Estimates from a network trained on simulations for materials that may not exist (not simulated directly):

| Compound | Space group | Method | Spin polarization ratio at the Fermi level [%] |
|---|---|---|---|
| Ti2Co2B18Ir5W15 | I-4m2 | ML-DFT-r2SCAN | -7 |